Estimates, from a fitted model

For each compound: ML-estimated polycrystalline bulk modulus [GPa]; ML-estimated mean atomic volume [Å³ per atom]
BBi2Br7S | 16.1, 30.6
CuOBr3F3 | 16.7, 19.54
Rb4SmHoB8O17 | 43.5, 14.41
Si2Sb3P3Br24O7 | 10.7, 29.4
Na3GaH6 (space group R-3, no. 148) | 18.9, 12.68
SrBrCl | 34.9, 28.6
ClF | 7.7, 20.0
YOs3B | 261, 14.71
NbSiTe | 46.1, 20.5
Co4Sb2O9 | 169, 10.99
Co2.875Fe0.05Ca0.081Mg0.069Al1.9Si3O12 | 183, 9.47
Zn0.9Ni0.1Se | 60, 22.3
EuGdO3 | 142, 14.67
CuFe4 | 132, 12.17
Ga0.45Ni0.55Co | 179, 11.57
AgIn(GeO3)2 (space group C2/c, no. 15) | 111, 12.97